Surrogate-model predictions for known or invented materials (not calculations):

cubic NbBa₆O₈ (Fm3̄m, #225) | ML-DFT (r2SCAN) | Poisson's ratio σ 0.285
trigonal Ni₄InBe₂U₂As₆ (P3̄m1, #164) | ML-DFT (r2SCAN) | Poisson's ratio σ 0.305
monoclinic Ni₃Y₂Si₂ (C2/m, #12) | ML-DFT (r2SCAN) | Poisson's ratio σ 0.300
ScMn2Si2 (Pbcm) | ML-DFT (r2SCAN) | Poisson's ratio σ 0.179
tetragonal AlPd₅Sc₄ (P4/mmm, #123) | ML-DFT (r2SCAN) | Poisson's ratio σ 0.354
trigonal Si₁₀H₆N₂O₂F₄ (P3̄m1, #164) | ML-r2SCAN+rVV10 | Poisson's ratio σ 0.257
hexagonal NbHfKGeTe₂ (P6₃/mmc, #194) | ML-r2SCAN+rVV10 | Poisson's ratio σ 0.240
triclinic Nb₃VAs₆O₂₄ (P1, #1) | ML-r2SCAN+U | Poisson's ratio σ 0.241
tetragonal Zn₃Zr₁₂Sc (P4/mmm, #123) | ML-DFT (r2SCAN) | Poisson's ratio σ 0.292
orthorhombic Sc₃NGaAl₂P₂ (Amm2, #38) | ML-DFT (r2SCAN) | Poisson's ratio σ 0.226
trigonal LuB₂N₃ (P3̄m1, #164) | ML-DFT (r2SCAN) | Poisson's ratio σ 0.272
tetragonal Pt₂AlHf (P4/mmm, #123) | ML-DFT (r2SCAN) | Poisson's ratio σ 0.346
ScCu2ZnSi (I4mm) | ML-DFT (r2SCAN) | Poisson's ratio σ 0.322
Sr2Ir3Sn5 (Ibam) | ML-DFT (r2SCAN) | Poisson's ratio σ 0.332
monoclinic Mn₄HfO₇MoBr₂ (P2₁/m, #11) | ML-r2SCAN+U+rVV10 | Poisson's ratio σ 0.345
hexagonal ordered Cd₀.₇₅Zn₀.₂₅Cr₂S₄ (P6₃mc, #186) | ML-r2SCAN+rVV10 | Poisson's ratio σ 0.333
orthorhombic yttrium monotelluride (YTe) (Pnma, #62) | ML-DFT (r2SCAN) | Poisson's ratio σ 0.278
orthorhombic Bi₂AgCS₅ (Cmc2₁, #36) | ML-r2SCAN+rVV10 | Poisson's ratio σ 0.319
tetragonal Ta₃IrNd (I4mm, #107) | ML-DFT (r2SCAN) | Poisson's ratio σ 0.360
orthorhombic V₂TlO₅ (Cmc2₁, #36) | ML-r2SCAN+U | Poisson's ratio σ 0.298
CrCoNiCu (Pmmm) | ML-DFT (r2SCAN) | Poisson's ratio σ 0.281
rhombohedral In₂Mg₂Se₅ (R3m, #160) | ML-r2SCAN+rVV10 | Poisson's ratio σ 0.321
orthorhombic AlTi₅ (Cmmm, #65) | ML-DFT (r2SCAN) | Poisson's ratio σ 0.277
monoclinic C₂Ga₈N₂O₇V₂Zn₂ (P2₁, #4) | ML-r2SCAN+U+rVV10 | Poisson's ratio σ 0.302
Ta5VIr2 (P-4m2) | ML-DFT (r2SCAN) | Poisson's ratio σ 0.283
orthorhombic ZnCu₂Sc (Cmcm, #63) | ML-DFT (r2SCAN) | Poisson's ratio σ 0.367
SrTiNi2Bi2Sb2 (F-43m) | ML-r2SCAN+rVV10 | Poisson's ratio σ 0.330
monoclinic In₃Nb₄Zr₂C₃ (C2/c, #15) | ML-DFT (r2SCAN) | Poisson's ratio σ 0.242
orthorhombic PmNbPt₂ (Pmmm, #47) | ML-DFT (r2SCAN) | Poisson's ratio σ 0.341
tetragonal AuPb₃Pd₇Tl₂Y₆ (P4/mbm, #127) | ML-DFT (r2SCAN) | Poisson's ratio σ 0.355
CoH2 (P63/mmc) | ML-DFT (r2SCAN) | Poisson's ratio σ 0.298
tetragonal AlCu₃Y₂Si₄ (P4̄m2, #115) | ML-DFT (r2SCAN) | Poisson's ratio σ 0.279